Machine-learning estimates, not calculations

Crystal, Theory, Remark, Work of separation [J/m²]
CoAl(111) [Pm3̄m] deposited on Sn(110) [I4₁/amd], ML-estimated r2SCAN+rVV10, -, 3.49
MgPd(100) [Pm3̄m] deposited on GeTe(112̄0) [R3m], ML-estimated r2SCAN+rVV10, this method failed a lab check: work of separation, 1.96